Machine-learning estimates, not calculations

estimated r2SCAN+rVV10 run on orthorhombic Nb3B4(001) deposited on orthorhombic Ag3PS4(100) (remark: this method failed a lab check: work of separation) finished: work of separation = 2.65 J/m²
estimated r2SCAN+rVV10 run on β-W(110) deposited on cubic BaMoO3(111) finished: work of separation = 3.62 J/m²